Approximate values from a learned model for possibly hypothetical materials (not first-principles results).

When SrHgPbO$_4$ [Ama2, #40] (at 300 K) is calculated with ML-r²SCAN+rVV10, the median τ$_{ph}$ (heat carriers) is 10 ps.
When Sr₂CoMoO₆ [No. 14] (at T = 300 K) is calculated with ML-r²SCAN+U, the median τ$_{ph}$ (heat carriers) is 5 ps.
We ran ML-r²SCAN+U on CaLaTiWO$_6$ [Pc, #7] (at 300 K) and found that its median τ$_{ph}$ (heat carriers) is 12 ps.
When CaSnO$_3$ [Imma, #74] (at 300 K) is calculated with ML-r²SCAN, the median τ$_{ph}$ (heat carriers) is 5 ps.
When Ba$_2$La$_2$Sr$_4$O$_{11}$ [Cmmm, #65] (at 300 K) is calculated with ML-r²SCAN+U, the median τ$_{ph}$ (heat carriers) is 3.7 ps.
When CoHf$_2$O$_2$(PO$_4$)$_2$ [P2$_1$/c, #14] (at 300 K) is calculated with ML-r²SCAN+U, the median τ$_{ph}$ (heat carriers) is 10 ps.
We ran ML-r²SCAN+U on BiCrO$_3$ [P-31m, #162] (at 300 K) and found that its median τ$_{ph}$ (heat carriers) is 25 ps.
We ran ML-r²SCAN+rVV10 on Cd3S2Cl2 [I213] (at 300 K) and found that its median τ$_{ph}$ (heat carriers) is 15 ps.
When MgMn$_3$(As$_2$O$_7$)$_2$ [P2$_1$/c, #14] (at 300 K) is calculated with ML-r²SCAN+U, the median τ$_{ph}$ (heat carriers) is 5 ps.
We ran ML-r²SCAN on RaMoO$_4$ [P2$_1$/c, #14] (at 300 K) and found that its median τ$_{ph}$ (heat carriers) is 3.7 ps.
When ZnBeGe$_2$N$_4$ [I-4, #82] (at 300 K) is calculated with ML-r²SCAN, the median τ$_{ph}$ (heat carriers) is 52 ps.
We ran ML-r²SCAN on Ba3Si2Al6S16 [P-1] (at 300 K) and found that its median τ$_{ph}$ (heat carriers) is 10 ps.
We ran ML-r²SCAN+rVV10 on HfF$_4$ [I4/mmm, #139] (at 300 K) and found that its median τ$_{ph}$ (heat carriers) is 4.1 ps.
When ZrVGe2O7 [C2] (at 300 K) is calculated with ML-r²SCAN+U, the median τ$_{ph}$ (heat carriers) is 7 ps.
When Ba$_2$TiSn$_3$O$_{10}$ [P2/m, #10] (at 300 K) is calculated with ML-r²SCAN, the median τ$_{ph}$ (heat carriers) is 10 ps.
We ran ML-r²SCAN on Ca$_2$AlBiB$_3$O$_{10}$ [R-3, #148] (at 300 K) and found that its median τ$_{ph}$ (heat carriers) is 7 ps.
When Ga$_2$Ge$_3$Ru$_3$O$_{15}$ [Ibam, #72] (at 300 K) is calculated with ML-r²SCAN, the median τ$_{ph}$ (heat carriers) is 19 ps.
We ran ML-r²SCAN+U+rVV10 on FeBi$_4$O$_{10}$ [Pmmn, #59] (at 300 K) and found that its median τ$_{ph}$ (heat carriers) is 10 ps.
When Ba4CdHg2Te5S2 [P21] (at 300 K) is calculated with ML-r²SCAN+rVV10, the median τ$_{ph}$ (heat carriers) is 12 ps.
We ran ML-r²SCAN on Li$_5$TcO$_6$ [C2/m, #12] (at 300 K) and found that its median τ$_{ph}$ (heat carriers) is 3.0 ps.
We ran ML-r²SCAN on Pb4Sn2Ta2O13 [Imm2] (at 300 K) and found that its median τ$_{ph}$ (heat carriers) is 1.4 ps.
We ran ML-r²SCAN on Sc$_3$Al$_5$O$_{12}$ [Ia-3d, #230] (at 300 K) and found that its median τ$_{ph}$ (heat carriers) is 6 ps.
When Ga8CoTeSe7 [Pbca] (at 300 K) is calculated with ML-r²SCAN, the median τ$_{ph}$ (heat carriers) is 44 ps.
We ran ML-r²SCAN+U on RaTi$_2$O$_2$(PO$_4$)$_2$ [P2$_1$/c, #14] (at 300 K) and found that its median τ$_{ph}$ (heat carriers) is 4 ps.